Estimates, from a fitted model

ML-estimated θ_D [K]
Cs6CrCl9 = 146
Co₁.₇Fe₀.₃CrGa (F4̄3m) = 397
CCr₃Mn₂ = 519
Ce₃Si₄Pd₃ = 274
ErSi₂Ru₃ (P6₃/m) = 414
Ga5Fe2 = 392
LaFeAs₀.₅₃P₀.₄₇O₀.₈₅ = 330
AgSb = 164
Nb₃Au₀.₅₄Pt₀.₄₆ = 294
Sm₀.₁Lu₀.₉Os₂ = 262
CuRh2Se3.7Te0.3 = 193
BaMn₁.₉₄Cr₀.₀₆Bi₂ = 163
Pd(MnSn)6 = 291
ZrFeP = 468
HfTaB = 391
NaIn₀.₉₉Ga₀.₀₁Ge = 205
Sn₀.₉₂Mn₀.₀₈O₂ = 546
Sr₂Cu₂Ni(SbO)₂ = 233
Yb0.92Gd0.08Hg = 148
LuPtCu₄ = 272
SrAuGe₃ = 258
ZrAs₁.₉₃S₀.₀₇ = 381
Tb₀.₅₈Y₀.₄₂PtMg = 217
CrNi = 523